Estimated by a model fitted to DFT

* trigonal TiTe2(0001)/monoclinic HfTe3(001) stack: ML-estimated r²SCAN+rVV10 work of interfacial separation 0.3 J/m²
* rhombohedral Zr3O(11-23)/cubic Fe(110) stack: ML-estimated r²SCAN+rVV10 work of interfacial separation 4.1 J/m²
* cubic V3Si(110)/tetragonal FePd(101) stack: ML-estimated r²SCAN+rVV10 work of interfacial separation 3.9 J/m²
* cubic SrTiO3(100)/orthorhombic AgCuS(110) stack: ML-estimated r²SCAN+rVV10 work of interfacial separation 0.9 J/m²
* orthorhombic HfSi2(021)/L12 ThRh3(110) stack: ML-estimated r²SCAN+rVV10 work of interfacial separation 4.7 J/m²
* Cmcm InVO4(010) on I41/amd ZrSiO4(100): ML-estimated r²SCAN+rVV10 work of interfacial separation 2.3 J/m²
* cubic CoSi2(111)/cubic BaS(100) stack: ML-estimated r²SCAN+rVV10 (remark: this method failed a lab check: work of separation) work of interfacial separation 0.8 J/m²
* trigonal V6C5(0001)/cubic HoTe(100) stack: ML-estimated r²SCAN+rVV10 work of interfacial separation 2.2 J/m²